# Output of a DFT surrogate for real and hypothetical materials (not first-principles results)

When Sc2In2Te3(310) surface in I213 is calculated with ML-r2SCAN+rVV10, the surface energy σ is 0.49 J/m^2.

When Ge2Sb2Te5(0001) [P-3m1] grown on ZrS2(0001) [P-3m1] is calculated with ML-r2SCAN+rVV10 (remark: this method failed a lab check), the ideal work of separation (W_sep) is 0.29 J/m^2.

We ran ML-r2SCAN+rVV10 with HSE06 band edges on Nb(110) on rutile-type SnO2(110) and found that its Schottky barrier to the conduction band is -0.49 eV.

When GaP(110) [F-43m] on ZnGeAs2(100) [I-42d] is calculated with ML-r2SCAN+rVV10 with HSE06 band edges, the ΔEv (GaP relative to ZnGeAs2) is -0.58 eV.

We ran ML-r²SCAN on Zr2Pt2AlBi in C2/c and found that its electron band mass is 0.75 mₑ.

When ThSi in Cmcm is calculated with ML-r²SCAN, the αV/3 at 300 K is 8.6 ppm/K.

When glassy Se0.66S0.24Ge0.1 is calculated with ML-r2SCAN+rVV10 (remark: a learned potential made the glass), the mass per unit volume is 3.68 g/cc.

When In0.25Ga0.75As0.3125Sb0.6875/In0.3125Al0.5Ga0.1875Sb on InAs(001) is calculated with ML-HSE06 + spin-orbit coupling (remark: this method failed a lab check), the ΔEv (In0.25Ga0.75As0.3125Sb0.6875 relative to In0.3125Al0.5Ga0.1875Sb) is -0.02 eV.

When MgHgBe2Se4 in P-1 is calculated with ML-r2SCAN+rVV10, the hole effective mass is 0.83 mₑ.

We ran ML-r²SCAN on AgPd4Pt2Pb3Au2(111) surface in P4/mmm and found that its electron work function is 4.37 eV.

We ran ML-r²SCAN on the Ti host with Zr solute at T = 400 K and found that its Gibbs energy of GB segregation is -0.17 eV.

We ran ML-r2SCAN with HSE06 band edges on the diamond(100)–Pd interface (remark: this method failed a lab check) and found that its Schottky barrier to the conduction band is 4.22 eV.

When glassy Si0.78P0.14Zr0.08O2.07 is calculated with ML-r2SCAN+rVV10 (remark: a learned potential made the glass), the Young's modulus E is 63 GPa.

We ran an ML model of a learned potential on glassy Si0.64La0.24Sr0.12O1.76 and found that its density (d) is 3.61 g/cc.

When C10Ag4F4N2O2 in C2/c is calculated with ML-HSE, the estimated electronic band gap is 2.36 eV.

We ran ML-r2SCAN and r2SCAN+rVV10 on Sc2SnGeSe7 in P-1 and found that its clamped-ion dielectric permittivity ε(∞) is 8.3.